rhombohedral Mg2CuPt3F18 in R-3, (0001) face, from the bulk band edges
functional: ML-hybrid DFT (HSE06)
ionization potential (IP): 10.73 eV